Estimated by a model fitted to DFT

Formula	Functional	Remark	Work of separation [J/m²]
Cs2PtCl6(110) [Fm-3m]/ScTaO4(110) [P2/c]	ML-estimated r²SCAN+rVV10	-	0.3
TaB(010) [Cmcm]/IrGe4(10-11) [P3_121]	ML-estimated r²SCAN+rVV10	-	3.9
Cs(100) [Im-3m]/SnO(001) [P4/nmm]	ML-estimated r²SCAN+rVV10	this method failed a lab check: work of separation	0.3
P42/mnm MgH2(100) on C2/m Ga2O3(100)	ML-estimated r²SCAN+rVV10	-	1.1
SrHg(110) [Pm-3m]/Re(0001) [P6_3/mmc]	ML-estimated r²SCAN+rVV10	-	2.4
Ru(0001) [P6_3/mmc]/AlF3(10-11) [R-3c]	ML-estimated r²SCAN+rVV10	this method failed a lab check: work of separation	0.6
Cmcm CrB(010) on Pa-3 PdSb2(100)	ML-estimated r²SCAN+rVV10	-	2.6
Pm-3m LaPb3(110) on Fm-3m Al(111)	ML-estimated r²SCAN+rVV10	-	1.3
ZnTe(111)B [F-43m]/CuPN2(100) [I-42d]	ML-estimated r²SCAN+rVV10	-	1.4
TiAl(101)/Nb2O5(111) interface	ML-estimated r²SCAN+rVV10	this method failed a lab check: a work of adhesion's change between two substrates	2.3
Ca(111)/BiOCl(001) interface	ML-estimated r²SCAN+rVV10	this method failed a lab check: a work of adhesion's change between two substrates	0.8
LuRh2(100) [Fd-3m]/K(110) [Im-3m]	ML-estimated r²SCAN+rVV10	-	1.2
Fe(100) [Im-3m]/MgI2(01-11) [P-3m1]	ML-estimated r²SCAN+rVV10	this method failed a lab check: work of separation	0.8
P21/c Pt5Se4(001) on Cmcm TaB(010)	ML-estimated r²SCAN+rVV10	-	3.4
LaZn5(10-10) [P6/mmm]/La2O2Te(102) [I4/mmm]	ML-estimated r²SCAN+rVV10	this method failed a lab check: work of separation	1.3
Ta2Ni(101) [I4/mcm]/BaTiO3(210) [P4mm]	ML-estimated r²SCAN+rVV10	this method failed a lab check: work of separation	2.8
Pm-3m Ni3Si(110) on Fd-3m ZnGa2O4(110)	ML-estimated r²SCAN+rVV10	this method failed a lab check: work of separation	2
Ni(111) [Fm-3m]/RuSe2(100) [Pa-3]	ML-estimated r²SCAN+rVV10	this method failed a lab check: work of separation	2.4
Ca(100) [Fm-3m]/Hf(0001) [P6_3/mmc]	ML-estimated r²SCAN+rVV10	-	1.9
Fm-3m Al(110) on R-3m Sb(01-15)	ML-estimated r²SCAN+rVV10	-	0.9
Cu3Au(100) [Pm-3m]/Ir(100) [Fm-3m]	ML-estimated r²SCAN+rVV10	-	5.4
ZrN(100) [Fm-3m]/Rb2S3(110) [Cmc2_1]	ML-estimated r²SCAN+rVV10	this method failed a lab check: work of separation	0.7
Pm-3n Nb3Au(110) on R-3m Sb(0001)	ML-estimated r²SCAN+rVV10	-	2.7
ZnO(11-20) [P6_3mc]/CaPdF6(01-12) [R-3]	ML-estimated r²SCAN+rVV10	-	1